# Properties predicted by machine learning for possibly hypothetical materials

| crystal | symmetry | system | theory | ionization potential (IP) [eV] |
|---|---|---|---|---|
| MoAcLa2O6F3(100) | C2, #5 | - | ML-r²SCAN+rVV10 | 6.73 |
| NaLuInHO4 | P2/m | (111) surface | ML-r²SCAN+rVV10 | 5.32 |